tetragonal CsRbTlAlO$_{4}$ [I$\bar{4}$], (100) surface plane
functional: ML-DFT-r2SCAN
ionization potential: 4.85 eV

triclinic PrYGaAlO$_{6}$ [P$\bar{1}$], (1$\bar{1}$2) surface plane
functional: ML-DFT-r2SCAN
remark: 4f levels left out
ionization potential: 6.52 eV

tetragonal Rb$_{3}$IO$_{5}$ [P4/nmm], (101) surface plane
functional: ML-DFT-r2SCAN
ionization potential: 3.98 eV

NaCdBr3 [Pnma], (101) surface
functional: ML-r²SCAN+rVV10
ionization potential: 6.91 eV

trigonal ordered Hg$_{0.5}$Zn$_{0.5}$S [P3m1], (11$\bar{2}$0) surface plane
functional: ML-r²SCAN+rVV10
ionization potential: 5.93 eV

rhombohedral Sm$_{2}$Th$_{2}$UO$_{10}$ [R$\bar{3}$m], (01$\bar{1}$5) surface plane
functional: ML-DFT-r2SCAN
remark: 4f levels left out
ionization potential: 6.13 eV

tetragonal ordered SrCd$_{0.5}$Zn$_{0.5}$S$_{2}$ [I$\bar{4}$2m], (001) surface plane
functional: ML-DFT-r2SCAN
ionization potential: 5.70 eV

rhombohedral ordered Ca$_{1.5}$Sr$_{0.5}$ZnWO$_{6}$ [R3m], (11$\bar{2}$0) surface plane
functional: ML-DFT-r2SCAN
ionization potential: 6.24 eV